Surrogate-model predictions for known or invented materials:

Compound  Space group  System  Method  Remark  Result
W  Pm3̄n  dilute Ca dopant  ML-r2SCAN  -  heat of solution from its element 4.30 eV
CaGeN₂ (100)/RuAs₂ (010) heterojunction, fit 2  -  -  ML-r2SCAN+rVV10 with HSE06 band edges  -  valence offset (film less substrate) -0.90 eV
amorphous 39.8Al₂O₃·29.7Ta₂O₅·30.5SnO₂  -  -  ML-r2SCAN+rVV10  a learned potential made the glass  density 5.92 g/cm³
PtRu gate on HfSiO₄, with 2 interfacial O atoms per nm²  -  -  ML-r2SCAN  a learned potential made the glass; this method failed a lab check  effective work function 5.45 eV
AgAlBe₂Li₂Se₆  P321  -  ML-r2SCANh  -  estimated band gap 1.28 eV
amorphous Y53Si29Ti18 oxide  -  -  ML-r2SCAN+rVV10  a learned potential made the glass  formation energy -3.54 eV/atom
ScMg2Zn  F-43m  -  ML-r2SCAN  -  plasma frequency 4.87 eV
La₂SiO₅ (010)/InP (110) heterojunction  -  -  ML-r2SCAN+rVV10 with HSE06 band edges  -  valence offset (film less substrate) -2.50 eV
AsLi₅O₅  C2/m  Li-site vacancy  ML-HSE06  further charges may be stable  transition level above valence band (0/-1) 0.80 eV
KTaₓSb₁₋ₓO₃ (x = 0.5)/BaSnO₃ heterostructure (substrate: KTaO₃(001))  -  -  an ML model of a dielectric-dependent hybrid with spin–orbit coupling  this method failed a lab check  electron barrier from the first layer into the second -1.36 eV
AcB₂O₆Sc  R3̄  Sn substituting for Ac, in the growth limit that most favours this defect  ML-r2SCAN with HSE06 band edges  further charges may be stable  formation energy with Fermi level in mid gap 1.63 eV
Mo₃Ge (110)/CuInSe₂ (110) interface  -  -  ML-r2SCAN+rVV10 with HSE06 band edges  this method failed a lab check  electron barrier -0.06 eV